Surrogate-model predictions for materials that may not exist (not calculations)

The (110) facet of ZnInAlO4 (Imma) (from the bulk band edges) was studied in ML-r²SCAN, where its ionization potential equals 6.3 eV. Within ML-r2SCAN+U, the (001) facet of FeNb2O6 (P42/mnm) (from the bulk band edges) is found to have an ionization potential of 5.1 eV. The (320) facet of ordered Ba0.75Sr0.25Cu2Te2 (Pm) (from the bulk band edges) was studied in ML-HSE, where its ionization potential equals 4.2 eV. Within ML-r2SCAN+U, the (001) surface of Ba2Hf4MgPd2O15 (I41/amd) (from the bulk band edges) is found to have an ionization potential of 5.8 eV. Within ML-r2SCAN+U, the (112) facet of Ni2HfO4 (Cmcm) (from the bulk band edges) is found to have an ionization potential of 6.0 eV. Within ML-HSE, the (101) facet of NbAsPb3O9 (P-1) (from the bulk band edges) is found to have an ionization potential of 6.3 eV. The (111) facet of Ca2V2O7(O2) (C2/c) (from the bulk band edges) was studied in ML-HSE, where its ionization potential equals 7.5 eV. The (01-12) facet of Cs2H2SeS3O14 (R-3m) (from the bulk band edges) was studied in ML-r²SCAN, where its ionization potential equals 7.8 eV.